# Surrogate-model predictions for materials that may not exist (not simulated directly)

Crystal, Theory, Remark, Work of separation [J/m²]
IrSb3(110) with a CuAlSe2(110) overlayer, ML-r2SCAN+rVV10, this method failed a lab check, 0.91
Pm-3m BaSnO3(100) on Cmc21 Si2N2O(110), ML-r2SCAN+rVV10, this method failed a lab check, 2.40
Pm-3m RbGeI3(100) on Pa-3 RuS2(100), ML-r2SCAN+rVV10, this method failed a lab check, 0.68
KrF2(112) with a CaWO4(101) overlayer, ML-r2SCAN+rVV10, this method failed a lab check, 0.67
orthorhombic CsPbBr3(010) with a Nb4O5(100) overlayer, ML-r2SCAN+rVV10, this method failed a lab check, 1.48
RuSi(100) with a Ta3Al2C(110) overlayer, ML-r2SCAN+rVV10, this method failed a lab check, 4.26
SrGeO3(10-1) with a MgSb2O6(001) overlayer, ML-r2SCAN+rVV10, this method failed a lab check, 1.28
YF3(101) with a Ba2Bi2O5(100) overlayer, ML-r2SCAN+rVV10, this method failed a lab check, 0.78